Surrogate-model predictions

The 1NN complex of the Cl_i defect with Mo occupying one Ga site in β-Ga2O3 was studied in surrogate HSE06, where its association energy for Mo_Ga(0) + Cl_i(-1) → Mo_Ga–Cl_i(-1) equals 0.61 eV.

Within ML-predicted HSE06, a C_i interstitial beside Sr in place of one Zr atom in monoclinic ZrO2 (remark: shallow levels aren't counted) is found to have a +2/-1 level, VBM-referenced of 3.21 eV.